{"compound": "Gd6BiOsBr8O8", "space_group": "P21/m", "method": "ML-r2SCAN+rVV10", "lateral contraction ratio ν": 0.29}